Machine-learning estimates, not calculations

| crystal | theory | remark | work of separation [J/m²] |
|---|---|---|---|
| Pnma PdGe(101) on F-43m ScAuSn(110) | surrogate r2SCAN+rVV10 | this method failed a lab check: work of separation | 2.22 |
| tetragonal MgF2(101) with an α-B6O(10-11) overlayer | surrogate r2SCAN+rVV10 | - | 1.82 |